## amorphous Al34H32N19C15 at 2.279 g/cm³
ML-DFT-r2SCAN results
remark: a learned potential made the glass
εs: 7.4

## Sm3TaO4Br6 (space group P63/m), N substituting for O (N_{O})
ML-r²SCAN with HSE06 band edges results
remark: further charges may be stable; 4f levels left out
(0/-) acceptor level above the valence band: 1.1 eV

## MnTe4Pd2S2 (space group C2/m), (131) surface
an ML model of the study of adsorption in HSE06+D4 (starting from r²SCAN's structures) results
adsorption energy ΔE_H calculated with HSE06+D4: 0.0 eV

## CuBe2GaTe4 (space group I-42m)
ML-r²SCAN and r²SCAN+rVV10 results
static dielectric constant: 10

## intermetallic Ca2Ag5Zn4 (space group Fmmm), (001) surface
ML-DFT-r2SCAN results
electron work function: 3.7 eV

## Ra8SrCdSc2Ru2Mo2O24 (space group Pmm2)
ML-r²SCAN+U+rVV10 results
elastic shear modulus: 76 GPa

## BaGeO2 (space group Pmc21)
ML-r²SCAN and r²SCAN+rVV10 results
static dielectric constant: 12

## Al3Sc(111) coating on LiGaO2(100)
ML-r²SCAN+rVV10 results
remark: this method failed a lab check
work of interfacial separation per unit area: 2.0 J/m2

## In0.5625Al0.25Ga0.1875As/In0.5Al0.5As0.875Sb0.125 heterojunction grown on InP(001)
ML-HSE06 with spin–orbit coupling results
remark: this method failed a lab check
valence-band edge of In0.5625Al0.25Ga0.1875As above that of In0.5Al0.5As0.875Sb0.125: -0.1 eV

## LiGeSbS3 (space group Imm2), (152) surface
ML-DFT-r2SCAN results
surface energy: 0.2 J/m2

## single-layer ZrS2 in contact with Ag(110)
ML-r²SCAN+rVV10 with HSE06 band edges results
remark: this method failed a lab check
φBn: 0.3 eV

## intermetallic Ir3Ga (space group I4/mmm)
ML-DFT-r2SCAN results
elastic shear modulus: 123 GPa